# Predictions of a model fitted to DFT for real and hypothetical materials (not calculations)

Na(110)/V2C(110) interface by ML-r²SCAN+rVV10 (remark: this method failed a lab check) -> work of separation W_sep 1.3 J/m²
TiNi2Pd2Au3 [P4/mmm] by ML-DFT (r2SCAN) -> modulus of rigidity 54 GPa